Estimated by a model fitted to DFT

Calculations on the first-neighbour pair formed by one Fe atom in place of a host Al atom and a single As atom replacing Al in wurtzite AlN with ML-predicted HSE06 yield a complex binding energy for total charge 0 of 0.65 eV.

With ML-HSE06, we obtain for the H interstitial as a nearest neighbour of a single Cu interstitial in cubic In2O3 a binding energy (positive if they attract) (Fermi level at the conduction band's bottom) of -0.11 eV.

With ML-estimated HSE06, we obtain for the nearest-neighbour pair of a single Li atom replacing Al and the Cl_i defect in sapphire (Al2O3) a binding energy (positive if they attract) (Li_Al(+1) + Cl_i(+2) → Li_Al–Cl_i(+3)) of 1.37 eV.

Calculations on the nearest-neighbour pair of one As atom in place of a host Si atom and substitutional Se on the O site in alpha-quartz SiO2 with surrogate HSE06 (remark: shallow levels aren't counted) yield a ε(+1/-1) above the valence band maximum of 4.32 eV.

With ML-HSE06, we obtain for Na on Hf's site next to interstitial Be in m-HfO2 a stabilization energy of the pair in Na_Hf(-3) + Be_i(+2) → Na_Hf–Be_i(-1) of 2.42 eV.

With ML-estimated r2SCAN, we obtain for Mo_Au with a neighbouring V_Au in Au (fcc) a migration energy of 1.03 eV.

With ML-predicted HSE06, we obtain for substitutional Hf on the Cd sublattice paired with interstitial H in zinc-blende CdTe in F-43m (remark: shallow levels aren't counted) a +3/+1 level relative to the VBM of 0.54 eV.

With ML-HSE06, we obtain for the Mo_C substitutional defect adjacent to a vacancy on the Si sublattice in 4H-SiC in P63mc a complex binding energy for total charge +1 of 5.11 eV.